an ML model of a dielectric-dependent hybrid with spin–orbit coupling gives the SrHfₓTi₁₋ₓO₃ (x = 0.5)/SrZrO₃ heterojunction, strained to KTaO₃ (001) (remark: this method failed a lab check) a conduction band discontinuity ΔEc (positive if higher in SrZrO₃) of 0.90 eV.